Estimated by a model fitted to DFT

ML-predicted r2SCAN predicts that vacancy-mediated Sb_Be (V_Be partner) in the +1 charge state in wurtzite BeO has a migration enthalpy of 2.87 eV. surrogate r2SCAN predicts that substitutional As on the Co sublattice diffusing with a Co vacancy in CoSi2 (space group Fm-3m) (fluorite-type) has a kinetic barrier to long-range diffusion of 2.88 eV. ML-predicted r2SCAN predicts that interstitial Ru diffusion in ZnS (space group F-43m) (zinc-blende, charge +2) has a diffusion barrier of 1.25 eV. surrogate HSE gives interstitial vanadium diffusion in BAs (space group F-43m) (zinc-blende, q = +1) a migration barrier of 2.4 eV. ML-r2SCAN gives interstitially diffusing Bi carrying total charge +2 in ZnTe (space group F-43m) (zinc-blende) a migration barrier of 1.19 eV. surrogate r2SCAN gives Ge-site Ga with an adjacent Ge vacancy in the -5 charge state in GeO2 (rutile) an energy barrier for diffusion (excluding formation) of 2.5 eV. ML-predicted r2SCAN gives interstitial La diffusion in Cu2O (space group Pn-3m) (cuprite, charge +3) a rate-limiting migration barrier of 1.1 eV. estimated r2SCAN gives Sn_int carrying total charge +2 in Al2O3 (space group R-3c) (corundum) an energy barrier for diffusion (excluding formation) of 2.51 eV. ML-estimated r2SCAN gives oxygen migration by the vacancy mechanism in GaP (space group F-43m) (zinc-blende, on P's site, paired with a vacancy of P, charge -2) a migration barrier of 2.84 eV. ML-predicted r2SCAN gives Se_O–V_O pair in the 0 charge state in β-Ga2O3 a diffusion barrier of 3.61 eV. estimated r2SCAN gives Te_i(+6) in ZrSiO4 (zircon-type) a migration barrier of 2.71 eV. ML-estimated r2SCAN gives Ru_i with charge +2 in Y3Al5O12 (space group Ia-3d) (garnet) an activation energy for migration of 1.41 eV. surrogate r2SCAN gives mobile interstitial Au carrying total charge +1 in HfZrO4 (ordered ferroelectric) an activation energy for migration of 1.3 eV. ML-estimated r2SCAN predicts that Cl on interstitial sites [+1] in La2O3 (hexagonal) has a diffusion barrier of 1.08 eV. ML-estimated r2SCAN predicts that As migration by the interstitial mechanism in HfSiO4 (space group I41/amd) (zircon-type, charge +1) has an energy barrier for diffusion (excluding formation) of 0.7 eV. surrogate HSE06 gives the Ar interstitial [0] in zinc-blende GaSb an energy barrier for diffusion (excluding formation) of 1.02 eV. ML-estimated r2SCAN gives As_C with a neighbouring V_C carrying total charge -1 in C (diamond-cubic) a migration energy of 8.34 eV. ML-estimated r2SCAN gives the N_O–V_O complex, q = +3 in ZnO (space group P63mc) (wurtzite) a migration barrier of 1.42 eV. estimated HSE06 gives Pd_int [0] in LaAlO3 (space group R-3c) (rhombohedral) a long-range migration barrier of 1.14 eV. ML-predicted HSE06 predicts that the +2 state of Si interstitial in ZrO2 (space group P21/c) (monoclinic) has a migration energy of 2.67 eV. estimated HSE06 gives the +1 state of P(i) in bulk 2H-WSe2 a migration barrier of 1.1 eV. estimated HSE06 predicts that vacancy-mediated K diffusion in SiC (space group P63mc) (4H, on C's site, paired with a vacancy of C, charge +1) has a migration barrier of 4.67 eV. ML-estimated r2SCAN gives Fe on interstitial sites in the +3 charge state in MgO (space group Fm-3m) (rock-salt) a migration barrier of 0.99 eV. ML-estimated r2SCAN gives Zr_i in the 0 charge state in Si (diamond-cubic) a migration barrier of 2.19 eV.